Predictions of a model fitted to DFT for materials that may not exist (not calculations).

Calculations on monolayer α-In2Se3 (octahedral In down) on Ti3C2Cl2 with ML-r2SCAN+rVV10 with HSE06 band edges (remark: this method failed a lab check) yield a barrier height Φ$_{Bn}$ of -0.19 eV.